Estimated by a model fitted to DFT

Formula; Space group; System; Theory; Remark; Result
monoclinic HfO2; P21/c; P on O's site next to Sc on Hf's site; ML-hybrid DFT (HSE06); shallow levels aren't counted; transition level (4+/2+) below Ec 3.51 eV
3C-silicon carbide; -; carbon-vacancy-assisted migration of carbon-site manganese, charge state -1; ML-estimated DFT (r2SCAN); -; migration barrier 4.72 eV
α-quartz silicon dioxide; -; oxygen-vacancy-assisted migration of oxygen-site tellurium, charge state -2; surrogate hybrid DFT (HSE06); -; migration barrier 5.19 eV
zinc-blende indium(III) phosphide; -; interstitial manganese (Mn_i) diffusion, charge state +1; estimated hybrid DFT (HSE06); -; migration barrier 0.69 eV
rhombohedral LAO; -; interstitial iron (Fe_i) diffusion, charge state +2; ML-estimated hybrid DFT (HSE06); -; migration barrier 1.97 eV
zinc-blende gallium(III) arsenide; -; interstitial hafnium (Hf_i) diffusion, charge state +2; ML-estimated hybrid DFT (HSE06); -; migration barrier 1.76 eV
rutile titania; -; Be_Ti–La_Ti center; estimated hybrid DFT (HSE06); shallow levels aren't counted; donor level (+/0) above Ev 0.34 eV
wurtzite gallium(III) nitride; -; v_N–Ni_i center; ML-predicted hybrid DFT (HSE06); -; pairing energy (positive means attraction) for v_N′ + Ni_i× → (v_N–Ni_i)′ 1.69 eV